Approximate values from a learned model for known or invented materials

When tetragonal Sr2Mn15Ni4SnAs15 (No. 139) is calculated with ML-r²SCAN, the unscreened plasma energy of free electrons is 2.21 eV.
When tetragonal Mo4NiP (No. 124) is calculated with ML-r²SCAN, the unscreened plasma energy of free electrons is 3.67 eV.
We ran ML-r²SCAN on monoclinic YMg11In (No. 12) and found that its unscreened plasma energy of free electrons is 4.53 eV.
When Sr2GaSn2 (P63/mmc) is calculated with ML-r²SCAN, the unscreened plasma energy of free electrons is 2.88 eV.
We ran ML-r²SCAN on monoclinic Cu3SeS2 (No. 12) and found that its unscreened plasma energy of free electrons is 3.10 eV.
We ran ML-r²SCAN on orthorhombic Ca2ScIr (No. 62) and found that its unscreened plasma energy of free electrons is 2.05 eV.
We ran ML-r²SCAN on Ca2Ir2Cd3 (P-1) and found that its unscreened plasma energy of free electrons is 3.41 eV.
When WMoRuRh (Pmmm) is calculated with ML-r²SCAN, the unscreened plasma energy of free electrons is 7.95 eV.
When ScMgPtAu (F-43m) is calculated with ML-r²SCAN, the unscreened plasma energy of free electrons is 6.96 eV.
We ran ML-r²SCAN on tetragonal Sr2Ca2GaSn6Pt8 (No. 115) and found that its unscreened plasma energy of free electrons is 4.22 eV.
We ran ML-r²SCAN on tetragonal CoSn4RhAu8 (No. 119) and found that its unscreened plasma energy of free electrons is 3.98 eV.
When orthorhombic Ga5CoSb3Pt3 (No. 38) is calculated with ML-r²SCAN, the unscreened plasma energy of free electrons is 3.93 eV.